Estimates for ideal, clean interfaces

We ran ML-predicted r²SCAN+rVV10 on NaBr(100) with an AlP(110) overlayer and found that its interfacial work of separation is 0.24 J m-2. When Mg(0001) with a PdHg(101) overlayer is calculated with ML-predicted r²SCAN+rVV10, the interfacial work of separation is 2.01 J m-2. We ran ML-predicted r²SCAN+rVV10 on NbP(101) with a PrB6(111) overlayer and found that its interfacial work of separation is 1.95 J m-2. We ran ML-predicted r²SCAN+rVV10 on Ru2Si(001) with a Fe2B(101) overlayer and found that its interfacial work of separation is 4.27 J m-2.